Machine-learning estimates, not calculations

formula  space group  system  theory  remark  result
cubic diamond (C)  -  (Zn$_\text{C}$–Sr$_\text{C}$) defect complex  ML-hybrid DFT (HSE06)  shallow levels aren't counted  E(-1/-2) - E$_{VBM}$ 4.04 eV
β-Ga2O3  C2/m  Ag on Ga's site next to interstitial Cl  estimated hybrid DFT (HSE06)  shallow levels aren't counted  E(+1/0) - E$_{VBM}$ 1.16 eV
β-Si$_{3}$N$_{4}$  -  (Na$_\text{i}$–Ca$_\text{Si}$) defect complex  ML-hybrid DFT (HSE06)  shallow levels aren't counted  acceptor ionization energy (0/-1) 1.28 eV
AlN  -  interstitial vanadium next to the nitrogen self-interstitial  ML-predicted hybrid DFT (HSE06)  shallow levels aren't counted  E(+3/+2) - E$_{VBM}$ 0.29 eV
rutile GeO2  P42/mnm  interstitial Cu next to interstitial Mn  surrogate hybrid DFT (HSE06)  shallow levels aren't counted  E(+3/+2) - E$_{VBM}$ 1.87 eV
monoclinic HfO$_{2}$  -  (Ni$_\text{i}$–B$_\text{Hf}$) defect complex  ML-predicted hybrid DFT (HSE06)  shallow levels aren't counted  E(-2/-3) - E$_{VBM}$ 5.21 eV
cubic Sc$_{2}$O$_{3}$  -  (V$_\text{O}$–C$_\text{O}$) defect complex  ML-predicted hybrid DFT (HSE06)  shallow levels aren't counted  E(+1/0) - E$_{VBM}$ 3.03 eV
wurtzite ZnO  P63mc  Ta on Zn's site next to interstitial F  estimated hybrid DFT (HSE06)  shallow levels aren't counted  E(+2/+1) - E$_{VBM}$ 2.1 eV
GaN  -  (Fe$_\text{i}$–As$_\text{N}$) defect complex  ML-hybrid DFT (HSE06)  shallow levels aren't counted  E(+2/+1) - E$_{VBM}$ 1.12 eV
alpha-Al$_{2}$O$_{3}$  R$\bar{3}$c, rhombohedral  (O$_\text{i}$–F$_\text{O}$) defect complex  ML-estimated hybrid DFT (HSE06)  shallow levels aren't counted  E(+2/+1) - E$_{VBM}$ 0.74 eV
ceria (CeO$_{2}$)  -  (Be$_\text{Ce}$–Be$_\text{Ce}$) defect complex  ML-predicted hybrid DFT (HSE06)  shallow levels aren't counted  E(-2/-4) - E$_{VBM}$ 1.78 eV
hafnon (HfSiO$_{4}$)  -  (V$_\text{O}$–W$_\text{Hf}$) defect complex  ML-estimated hybrid DFT (HSE06)  shallow levels aren't counted  E(+2/+1) - E$_{VBM}$ 2.91 eV
Si2N2O  Cmc21  C on N's site next to Zn on Si's site  ML-hybrid DFT (HSE06)  shallow levels aren't counted  E(+1/0) - E$_{VBM}$ 0.83 eV
CaF$_{2}$  Fm$\bar{3}$m, cubic  (Se$_\text{F}$–Hf$_\text{Ca}$) defect complex  ML-hybrid DFT (HSE06)  shallow levels aren't counted  E(+3/+2) - E$_{VBM}$ 2.35 eV
MgO  Fm-3m  Ge on Mg's site next to a vacancy of O  estimated hybrid DFT (HSE06)  shallow levels aren't counted  E(0/-2) - E$_{VBM}$ 5.66 eV
CuAu-type InGaAs$_{2}$  -  (V$_\text{Ga}$–Ta$_\text{Ga}$) defect complex, alloy in an ordered configuration  estimated hybrid DFT (HSE06)  shallow levels aren't counted  acceptor ionization energy (0/-1) 0.28 eV
Si  -  interstitial vanadium next to a germanium substitutional  estimated hybrid DFT (HSE06)  shallow levels aren't counted  E(+1/0) - E$_{VBM}$ 1.01 eV
cubic Y$_{2}$O$_{3}$  Ia$\bar{3}$, cubic  (Ti$_\text{Y}$–As$_\text{O}$) defect complex  ML-estimated hybrid DFT (HSE06)  shallow levels aren't counted  acceptor ionization energy (0/-1) 4.27 eV
wurtzite BeO  P63mc  Nb on Be's site next to a vacancy of Be  ML-estimated hybrid DFT (HSE06)  shallow levels aren't counted  acceptor ionization energy (0/-1) 4.76 eV
monoclinic ZrO$_{2}$  -  (Cu$_\text{i}$–Sb$_\text{Zr}$) defect complex  estimated hybrid DFT (HSE06)  shallow levels aren't counted  E(+3/+2) - E$_{VBM}$ 2.08 eV
HfZrO4  Pc  K on Zr's site next to Y on Zr's site, an ordered alloy  surrogate hybrid DFT (HSE06)  shallow levels aren't counted  E(+2/+1) - E$_{VBM}$ 0.38 eV
4H-SiC  -  (Pd$_\text{Si}$–Ga$_\text{C}$) defect complex  ML-predicted hybrid DFT (HSE06)  shallow levels aren't counted  E(+1/0) - E$_{VBM}$ 0.83 eV
CdTe  -  (Na$_\text{Cd}$–Ag$_\text{Cd}$) defect complex  estimated hybrid DFT (HSE06)  shallow levels aren't counted  acceptor ionization energy (0/-1) 0.09 eV
zinc-blende ZnS  F$\bar{4}$3m, cubic  (H$_\text{i}$–Li$_\text{Zn}$) defect complex  ML-hybrid DFT (HSE06)  shallow levels aren't counted  E(0/-2) - E$_{VBM}$ 2.87 eV
GaAs  -  (F$_\text{i}$–C$_\text{As}$) defect complex  ML-estimated hybrid DFT (HSE06)  shallow levels aren't counted  E(0/-2) - E$_{VBM}$ 0.76 eV